{"formula": "film of VNi3(001) on CoCr2O4(110), lattice match 2", "xc": "ML-r2SCAN+rVV10 with HSE06 band edges", "remark": "this method failed a lab check", "electron barrier [eV]": 1.80}
{"formula": "Ba3Nb8AlO2", "sg": "C2/m", "xc": "ML-r²SCAN", "bulk modulus [GPa]": 66}
{"formula": "(01-12)-oriented La4GeTe3 surface", "sg": "R-3c", "xc": "ML-r²SCAN", "surface energy [J/m2]": 0.58}
{"formula": "CuRuF6", "sg": "P-1", "xc": "ML-r2SCAN+U", "energy of formation [eV/atom]": -1.94}
{"formula": "LaZn2Bi2", "sg": "P-3m1", "xc": "ML-r2SCAN+rVV10", "shear modulus [GPa]": 14.3}
{"formula": "C16H12Ag2N8", "sg": "P-1", "case": "pair of C_N and N_C antisite defects, charge: 0", "xc": "ML-r2SCAN+rVV10", "energy to exchange two nearby atoms [eV]": 1.04}
{"formula": "Au(100) on BaMg2Sb2(10-11)", "xc": "ML-r2SCAN+rVV10", "remark": "this method failed a lab check", "work of separation [J/m²]": 1.37}
{"formula": "Th3P2N2", "sg": "R-3m", "xc": "ML-r²SCAN", "electronic permittivity by r2SCAN": 10.5}
{"formula": "SrCuTeF", "sg": "P4/nmm", "case": "Li on the Sr site", "xc": "ML-r2SCAN with HSE06 band edges", "remark": "further charges may be stable", "transition level above valence band (0/-1) [eV]": 0.06}
{"formula": "CdMo3S4", "sg": "P-1", "case": "S-site vacancy", "xc": "ML-HSE06", "remark": "further charges may be stable", "transition level above valence band (0/-1) [eV]": 1.02}
{"formula": "S in Ir at 800 K", "xc": "ML-r²SCAN", "free energy of segregation to grain boundaries [eV]": -1.82}
{"formula": "OsAsS", "sg": "P21", "xc": "ML-optB86b-vdW", "energy of formation [eV/atom]": -0.41}
{"formula": "Ca8Sn2Te9", "sg": "R-3m", "xc": "ML-r²SCAN", "bulk modulus [GPa]": 38.2}
{"formula": "(010)-oriented MgTa2S4 surface", "sg": "Imm2", "xc": "ML-r2SCAN+rVV10", "work function [eV]": 3.96}
{"formula": "Mg2Sc5AgSn2Se12", "sg": "I4/m", "xc": "ML-r²SCAN", "hole mass [m_e]": 0.61}
{"formula": "Y5Cu2Ni5", "sg": "C2/m", "xc": "ML-r²SCAN", "energy of formation [eV/atom]": -0.29}